compound, symmetry, theory, result
Cu3NiO4, Pm-3m, "ML-HSE06, on the structure from r2SCAN+U", high-frequency dielectric constant (HSE06) 6.07
ZnNiSi2O6, "Pbca, No. 61", "ML-HSE06, on the structure from r2SCAN+U", optical dielectric constant 3.01
Al8Te9Se3, "P3m1, No. 156", ML-r2SCAN, ε∞ (r2SCAN) 6.61
Sb3AsTe6, "R3m, No. 160", ML-HSEsol, optical dielectric constant 31.4
TlSnF3, "Cm, No. 8", ML-HSE06, optical dielectric constant 3.44
As3BrSeO3, R3c, ML-r2SCAN, ε∞ (r2SCAN) 4.43
CoBi2O4, P-31m, ML-r2SCAN+U and HSE06, optical dielectric constant 5.36
Sr2GaNbO6, "I4/m, No. 87", ML-HSE06, optical dielectric constant 4.19
CdAl2SnN4, "Pc, No. 7", ML-r2SCAN, ε∞ (r2SCAN) 5.44
SrCa3Sc2Nb2O12, "Pn-3, No. 201", ML-r2SCAN, optical dielectric constant 4.56
Rb3V5O14, "P31m, No. 157", ML-HSE06, optical dielectric constant 3.66
Bi2UO6, "P-3m1, No. 164", ML-r2SCAN, ε∞ (r2SCAN) 6.78